Machine-learning estimates, not calculations

formula & space group & system & theory & remark & result \\
\hline
4H-silicon carbide & P6_3mc & silver–carbon defect pair (Ag_C–C_i) & ML-predicted HSE06 & shallow levels aren't counted & (2-/-) CTL below the CBM 0.3 eV \\
wurtzite aluminum nitride & P6_3mc & lithium–oxygen defect pair (Li_Al–O_i) & surrogate HSE06 & - & pair binding energy (energy released on pairing) for Li_Al⁺ + O_i⁺ -> (Li_Al-O_i)²⁺ 1.61 eV \\
alpha-quartz silicon dioxide & P3_221 & silver–copper defect pair (Ag_Si–Cu_i) & estimated HSE06 & - & pair binding energy (energy released on pairing) for Ag_Si⁰ + Cu_i⁺ -> (Ag_Si-Cu_i)⁺ 3.1 eV \\
monoclinic gallia & - & copper–indium defect pair (CuGa–InGa) & ML-predicted HSE06 & shallow levels aren't counted & (0/+) CTL above the VBM 0.57 eV \\
monoclinic hafnium dioxide & P2_1/c & sodium–chromium defect pair (Na_Hf–Cr_i) & ML-predicted HSE06 & - & pair binding energy (energy released on pairing) for Na_Hf⁻ + Cr_i⁴⁺ -> (Na_Hf-Cr_i)³⁺ 2.14 eV \\
InGaZnO4 & P2/m & Lu on Ga's site next to a vacancy of Ga, an ordered alloy & ML-predicted HSE06 & shallow levels aren't counted & (2-/0) CTL above the VBM 1.71 eV \\
diamond cubic Si & Fd-3m & Ag on Si's site next to Ag on Si's site & ML-estimated HSE06 & shallow levels aren't counted & (2-/-) CTL above the VBM 1.05 eV \\
wurtzite gallium(III) nitride & P6_3mc & zinc–cobalt defect pair (Zn_Ga–Co_i) & ML-HSE06 & - & pair binding energy (energy released on pairing) for neutral pair from neutral constituents 3.66 eV \\
corundum aluminium oxide & - & Fe_i diffusion, net charge +4 & ML-estimated r2SCAN & - & migration barrier 4.22 eV \\
bixbyite In2O3 & Ia-3 & I on O's site next to La on In's site & ML-estimated HSE06 & - & pair binding energy (energy released on pairing) for n-type limit, EF = Ec 0.13 eV \\
zinc-blende SiGe & - & gallium–iron defect pair (Ga_Si–Fe_i), chemically ordered alloy & ML-HSE06 & shallow levels aren't counted & (-/0) CTL above the VBM 0.87 eV \\
ZB gallium(III) arsenide & - & fluorine–tin defect pair (FAs–SnGa) & ML-estimated HSE06 & - & pair binding energy (energy released on pairing) for F_As²⁺ + Sn_Ga⁺ -> (F_As-Sn_Ga)³⁺ -0.6 eV \\